Estimated by a model fitted to DFT

With surrogate r2SCAN+rVV10, we obtain for TiH$_2$(101) on a NdGaO$_3$(100) substrate (remark: this method failed a lab check: work of separation) a work of separation per unit area of 1.66 J/m2.

Calculations on TeO$_2$(101) on a BaMg$_2$Bi$_2$(10-11) substrate with surrogate r2SCAN+rVV10 yield a work of separation per unit area of 0.89 J/m2.

With surrogate r2SCAN+rVV10, we obtain for HfTe$_2$(0001) on a LaNi$_2$(111) substrate a work of separation per unit area of 1.39 J/m2.

With surrogate r2SCAN+rVV10, we obtain for HoMg(100) on a Nb$_3$Sn(100) substrate a work of separation per unit area of 3.04 J/m2.

With surrogate r2SCAN+rVV10, we obtain for Rh(100) on a Ta$_2$C(0001) substrate a work of separation per unit area of 6.81 J/m2.

Calculations on Pd(001) bonded to MoC(10−11) with surrogate r2SCAN+rVV10 (remark: this method has passed no lab check, and failed one on pairs that react) yield an interface separation energy of 4.33 J/m2.

Calculations on P-3m1 SiTe2(0001) on P63/mmc WSe2(0001) with surrogate r2SCAN+rVV10 (remark: this method failed a lab check: work of separation) yield a work of separation per unit area of 0.27 J/m2.

Calculations on Pd(111) on a ZrMo$_2$(110) substrate with surrogate r2SCAN+rVV10 yield a work of separation per unit area of 5.14 J/m2.